YMgAu4Pt2 [R-3m] by ML-r2SCAN => shear modulus 27.8 GPa
AgSeS2O8 [C2/m] by ML-r2SCAN => bulk modulus 29.5 GPa
K2Na2IrO4 [P2_1/c], (210)-oriented surface by ML-r2SCAN => ionization potential 2.67 eV
AuAl2(111)/monolayer antimonene by ML-r²SCAN+rVV10 => unrelaxed work of separation 0.87 J/m²
Zn2PdS4 [I-42m] by ML-r2SCAN => mean lattice thermal conductivity with one isotope of each element at 300 K by the Boltzmann equation in r2SCAN 10.5 W/(m K)
non-crystalline Nb0.29Ti0.29Ni0.07C0.35 (2.914 g/cc) by ML-r²SCAN+rVV10 (remark: a learned potential made the glass) => Young's modulus 273 GPa
P-3m1 PdTe2(0001) on P42/mnm GeO2(100) by ML-r²SCAN+rVV10 with HSE06 band edges (remark: this method failed a lab check) => electron barrier -0.10 eV
SrCr2P24H24O14 [P-1] by ML-r²SCAN+rVV10 => electron effective mass 13.2 m_e
potassium hexafluorotantalate [R-3] by ML-HSE06 => electronic permittivity 2.01
C28H20CoP8O12 [C2] by ML-r²SCAN+rVV10 => electron effective mass 16.1 m_e
ordered MgBr0.5Cl1.5 [R-3m], S substitutional on Cl by ML-HSE06 (remark: further charges may be stable) => transition level above valence band (+1/0) 1.31 eV
NaCu(SeO4)F [C2/c], (100) surface, from the bulk band edges by ML-r2SCAN => ionization potential 7.35 eV
GaAs0.6875P0.3125/AlAs on Ge(110) by ML-HSE06 + spin-orbit coupling (remark: this method failed a lab check) => hole barrier from the first layer into the second 0.49 eV
Y3MgN [I4/m], (310) surface by ML-r2SCAN => surface energy 1.08 J/m2
Rb8Be3CdAs8O28 [C2/c] by ML-r2SCAN => estimated band gap 4.10 eV
CaGa deposited on Al2O3, interfacial oxygen 2 nm⁻² by ML-r2SCAN (remark: a learned potential made the glass; this method failed a lab check) => effective work function 3.31 eV
NbPd3/Ge(111) metal-semiconductor junction by ML-r²SCAN with HSE06 band edges (remark: this method failed a lab check) => electron barrier 0.61 eV
germanium tetrafluoride [Cmce] by ML-GW (G0W0@r²SCAN) => estimated band gap 9.74 eV
Zn3Mo2O9 [P2_1/m], interstitial H by ML-HSE06 (remark: further charges may be stable) => transition level above valence band (0/-1) 4.07 eV
Co3Si6Mo2S2O22 [C2/c] by ML-r²SCAN+U => estimated band gap 2.23 eV
AuBa deposited on ZrO2, interfacial oxygen 7 nm⁻² by ML-r2SCAN (remark: a learned potential made the glass; this method failed a lab check) => effective work function 3.89 eV
Fe5Ge3O12 [Fdd2], interstitial Ge by ML-r²SCAN with HSE06 band edges (remark: further charges may be stable) => transition level above valence band (+1/0) 1.66 eV
Pd3Zn5 [P4/mmm] by ML-PBEsol => formation energy -0.45 eV/atom
anti-PbCl2-type rubidium sulfide by ML-r²SCAN+rVV10 => electron effective mass 0.32 m_e